Machine-learning estimates:

ML-r²SCAN run on CrGdOS2 (space group No. 62) finished: phonon cutoff frequency = 585 cm⁻¹
ML-r2SCAN+U run on CoNd2O4 (space group No. 138) finished: phonon cutoff frequency = 681 cm⁻¹
ML-r²SCAN run on rhombohedral ferric sulfate finished: phonon cutoff frequency = 1291 cm⁻¹
ML-r2SCAN+U run on WLiO2 (space group No. 166) finished: phonon cutoff frequency = 646 cm⁻¹